Read every value below as a machine-learned estimate of what the stated method would give, not as a calculation or measurement. Some random noise has been added.

The short answer is that the ML-estimated HSE06 attachment energy (one extra neutral interstitial joining a neutral cluster, positive if bound) for the complex formed when one zinc atom in an interstitial position joins a vacancy with one P on neighbouring lattice sites in diamond cubic Si is 5.46 eV.
Property: binding energy (positive if they attract) (between neutral defects); system: interstitial B next to interstitial Na in diamond cubic Si (Fd-3m); ML-estimated HSE06 value: 1.6 eV.
For the binding energy (positive if they attract) (between neutral defects) for a defect pair of a manganese substitutional and interstitial cobalt in diamond-cubic germanium, the ML-estimated HSE06 value is 2.0 eV.
ML-estimated HSE06 puts the interstitial trapping energy (energy before capture minus energy after, neutral charge states throughout) for one oxygen atom in an interstitial position added to a vacancy with two P on neighbouring lattice sites in silicon-I at about 2.40 eV.
For the binding energy E_b for neutral defects (energy cost of separating the pair) for the H(Ge)–Mn(i) complex in Ge, the ML-estimated HSE06 value is 3.4 eV.
In ML-estimated HSE06, the vacancy-dopant cluster binding energy (amount by which the neutral cluster lies below all its isolated neutral parts) associated with the vacancy-dopant cluster S2AlV in diamond cubic Si (Fd-3m) is 6.5 eV.
The binding energy of the complex for neutral pair from neutral constituents (positive if bound) for the hafnium-yttrium pair (Hf(Ge)–Y(Ge)) in germanium, according to ML-estimated HSE06, is 2.3 eV.
The ML-estimated HSE06 binding energy (positive if they attract) (between neutral defects) for the Co_Si-Cuᵢ associate in Si-I is 1.9 eV.
